Machine-learning estimates, not calculations

According to ML-estimated r2SCAN+rVV10, Pm-3m Na3OCl(100) on Fd-3m Si(100) has a work of separation of 1.75 J/m². According to ML-estimated r2SCAN+rVV10, a magnesium(10-10)/ditungsten carbide (010) junction has a work of separation of 3.21 J/m². According to ML-estimated r2SCAN+rVV10, Pm-3m TbHg(111) on Fd-3m C(111) (remark: this method failed a lab check: work of separation) has a work of separation of 4.01 J/m². At the ML-estimated r2SCAN+rVV10 level, a Hf3AlN(001)/Zr3GeO8(101) junction (remark: this method failed a lab check: work of separation) shows a work of separation of 2.71 J/m². According to ML-estimated r2SCAN+rVV10, an yttrium oxide (110)/Ga7Te10(01-12) junction has a work of separation of 0.83 J/m². At the ML-estimated r2SCAN+rVV10 level, P4/mbm V3B2(100) on R-3m SrCN2(11-20) (remark: this method failed a lab check: work of separation) shows a work of separation of 1.63 J/m². According to ML-estimated r2SCAN+rVV10, P4/mmm FePt(100) on Pm-3m SrTiO3(100) (remark: this method failed a lab check: work of separation) has a work of separation of 2.34 J/m². At the ML-estimated r2SCAN+rVV10 level, an aluminum(110)/hafnium oxide (010) (Pbca) junction (remark: this method failed a lab check: work of separation) shows a work of separation of 1.61 J/m². At the ML-estimated r2SCAN+rVV10 level, a palladium diarsenide (100)/orthorhombic strontium zirconate (010) junction (remark: this method failed a lab check: work of separation) shows a work of separation of 0.9 J/m². At the ML-estimated r2SCAN+rVV10 level, a niobium disilicide (10-11)/tantalum nitride (10-10) (P-6m2) junction shows a work of separation of 2.15 J/m². At the ML-estimated r2SCAN+rVV10 level, a TaIr3(110)/hafnium(10-11) junction shows a work of separation of 6.06 J/m². At the ML-estimated r2SCAN+rVV10 level, zinc(0001)/dimolybdenum carbide (111) (remark: this method has passed no lab check, and failed one on pairs that react) shows a work of separation of 2.63 J/m². At the ML-estimated r2SCAN+rVV10 level, an iron palladium (001)/NaMgAs(101) junction (remark: this method failed a lab check: work of separation) shows a work of separation of 1.61 J/m². According to ML-estimated r2SCAN+rVV10, an indium sulfide (001)/rubidium fluoride (100) junction has a work of separation of 0.54 J/m². According to ML-estimated r2SCAN+rVV10, a dititanium nitride (110)/titanium(10-10) junction has a work of separation of 4.56 J/m². At the ML-estimated r2SCAN+rVV10 level, silver(001)/lanthanum gallate (100) (remark: this method failed a lab check: a work of adhesion's change between two substrates) shows a work of separation of 0.92 J/m². At the ML-estimated r2SCAN+rVV10 level, a titanium disilicide (010) (Cmcm)/Cu2SiS3(010) junction (remark: this method failed a lab check: work of separation) shows a work of separation of 1.99 J/m². According to ML-estimated r2SCAN+rVV10, an iron palladium (001)/hafnium triselenide (001) junction (remark: this method failed a lab check: work of separation) has a work of separation of 1.89 J/m². According to ML-estimated r2SCAN+rVV10, P63/mmc Hf(10-10) on Pm-3n V3Sb(100) has a work of separation of 4.23 J/m². According to ML-estimated r2SCAN+rVV10, P6/mmm NbAu2(11-20) on Fm-3m Pd(111) has a work of separation of 4.04 J/m². At the ML-estimated r2SCAN+rVV10 level, a tantalum diantimonide (10-1)/beryllium sulfide (110) junction (remark: this method failed a lab check: work of separation) shows a work of separation of 0.24 J/m². At the ML-estimated r2SCAN+rVV10 level, C2/m Lu2Si2O7(010) on P42/nmc HfO2(001) shows a work of separation of 1.42 J/m². According to ML-estimated r2SCAN+rVV10, an erbium(0001)/titanium silicon carbide (0001) junction has a work of separation of 4.12 J/m². According to ML-estimated r2SCAN+rVV10, a LaZn5(11-21)/Pt5Se4(001) junction has a work of separation of 1.95 J/m². At the ML-estimated r2SCAN+rVV10 level, R-3m Bi(0001) on P6/mmm LaCu2(10-11) shows a work of separation of 1.42 J/m². According to ML-estimated r2SCAN+rVV10, an InGaO3(0001)/zinc gallate (111) junction has a work of separation of 2.12 J/m². According to ML-estimated r2SCAN+rVV10, CuZn(110)/dititanium nitride (111) (remark: this method has passed no lab check, and failed one on pairs that react) has a work of separation of 2.56 J/m². According to ML-estimated r2SCAN+rVV10, Im-3m Ta(110) on I4/mmm Ca4As2O(001) (remark: this method failed a lab check: work of separation) has a work of separation of 1.42 J/m². According to ML-estimated r2SCAN+rVV10, a calcium(100)/Pd3Sn(100) junction has a work of separation of 2.96 J/m². According to ML-estimated r2SCAN+rVV10, a tantalum nitride (10-10) (P-6m2)/yttrium fluorosulfide (0001) junction (remark: this method failed a lab check: work of separation) has a work of separation of 0.66 J/m². At the ML-estimated r2SCAN+rVV10 level, a divanadium carbide (010)/pentatungsten trisilicide (110) junction shows a work of separation of 5.23 J/m². According to ML-estimated r2SCAN+rVV10, F-43m LiAlSi(110) on F-43m GaSb(110) has a work of separation of 1.6 J/m².